Estimated by a model fitted to DFT

Q: What does estimated r2SCAN+rVV10 give for hexagonal YSi2(10-10) deposited on NbIr3(100)?
A: The interface separation energy is 6.34 J/m^2.